Within ML-r2SCAN+rVV10, CuAu(101) on a calcium hexaboride-type LaB$_6$(111) substrate is found to have a separation between the metal and substrate slabs of 1.86 Å. Within ML-r2SCAN+rVV10, Pd(111) on an anti-rutile-type Ti$_2$N(111) substrate is found to have a separation between the metal and substrate slabs of 2.09 Å. Within ML-r2SCAN+rVV10, Ag(111) on a cubic perovskite-type SrVO$_3$(110) substrate is found to have a separation between the metal and substrate slabs of 2.12 Å. Within ML-r2SCAN+rVV10, Ni(111) on Mo-ended Mo2B(001) (CuAl2 structure) is found to have a separation between the metal and substrate slabs of 2.10 Å. Within ML-r2SCAN+rVV10, Re(0001) on a HfO$_2$(100) (polar orthorhombic hafnia type) substrate is found to have a separation between the metal and substrate slabs of 1.57 Å. Within ML-r2SCAN+rVV10, Pt(111) on a FeSi-type RhSi(001) substrate is found to have a separation between the metal and substrate slabs of 1.86 Å. Ga(010) on a rock salt-type CaO(001) substrate was studied in ML-r2SCAN+rVV10, where its separation between the metal and substrate slabs equals 2.61 Å. Within ML-r2SCAN+rVV10, Co(0001) on an anti-rutile-type Ti$_2$N(111) substrate is found to have a separation between the metal and substrate slabs of 2.02 Å. Within ML-r2SCAN+rVV10, Rh(111) on a rock salt-type HfN(110) substrate is found to have a separation between the metal and substrate slabs of 2.16 Å. Within ML-r2SCAN+rVV10, Ga(010) on an ilmenite-type MgTiO$_3$(0001) substrate is found to have a separation between the metal and substrate slabs of 2.22 Å. Fe(110) on a rock salt-type KCl(110) substrate was studied in ML-r2SCAN+rVV10, where its separation between the metal and substrate slabs equals 2.48 Å. Within ML-r2SCAN+rVV10, Fe(110) on a rhombohedral oxyfluoride-type YOF(0001) substrate is found to have a separation between the metal and substrate slabs of 2.22 Å.